Machine-learning estimates (not first-principles results).

Compound  Theory  Remark  Energy of formation [eV/atom]
amorphous Zn85Co9Mo6 (at.%)  ML-r2SCAN meta-GGA  a learned potential made the glass  0.14
amorphous Ti29Na33S38  ML-r²SCAN+rVV10  a learned potential made the glass  -1.00
amorphous In19Si22Se59 (at.%)  ML-r²SCAN+rVV10  a learned potential made the glass  -0.43
amorphous Al77La23 (at.%)  ML-r2SCAN meta-GGA  a learned potential made the glass  -0.21
amorphous N41S59 (at.%, 2.308 g/cm3)  ML-r²SCAN+rVV10  a learned potential made the glass  0.10
amorphous (Bi2O3)0.449(SnO2)0.551  ML-r²SCAN+rVV10  a learned potential made the glass  -1.53
amorphous Sn43In34Ge23 oxide  ML-r²SCAN+rVV10  a learned potential made the glass  -1.75
amorphous As17Si25Te58  ML-r²SCAN+rVV10  a learned potential made the glass  0.05
amorphous (SiO2)0.675(B2O3)0.15(P2O5)0.1(GeO2)0.075  ML-r²SCAN+rVV10  a learned potential made the glass  -2.67
amorphous Si0.83B0.17O0.694N0.814  ML-r²SCAN+rVV10  a learned potential made the glass  -1.78
amorphous P39Te42Se19 (at.%)  ML-r²SCAN+rVV10  a learned potential made the glass  0.13
amorphous Fe69Co21Ta7Si3  ML-r2SCAN meta-GGA  a learned potential made the glass  0.07
amorphous La0.94Hf0.06O1.353N0.118  ML-r²SCAN+rVV10  a learned potential made the glass  -3.46
amorphous Li18S61Se21  ML-r²SCAN+rVV10  a learned potential made the glass  -0.18
amorphous (Bi2O3)0.55(TiO2)0.45  ML-r²SCAN+rVV10  a learned potential made the glass  -1.98
amorphous Ge50Zn50 oxide  ML-r²SCAN+rVV10  a learned potential made the glass  -1.68